Estimates, from a fitted model

# ML-estimated thermal conductivity [W/(m K)]; ML-estimated linear thermal expansion coefficient [ppm/K]
Li2TiSeO6 | 2.82 16.1
ZrPd4As2 (zirconium palladium arsenide) | 5.4 13.6
CBr | 2.70 37.3
Cs2NdHfCl9 (cesium neodymium hafnium chloride) | 0.53 27.8
Ti2CrGeTe5 | 1.03 15.4
CuLu0.9Sn1.1S4 (copper lutetium tin sulfide) (Fd-3m) | 1.48 9.7
CuF | 2.26 10.0
Ta3NiS6 (tantalum nickel sulfide) | 3.54 11.2